Values estimated by a neural network for real and hypothetical materials.

## K (110) coating on BP (110) (zinc blende structure)
ML-r2SCAN+rVV10 results
remark: this method failed a lab check
interfacial cleavage energy: 1.02 J/m^2

## Tm(SnO3)Cl (space group Pnma)
ML-DFT-r2SCAN results
incompressibility: 75 GPa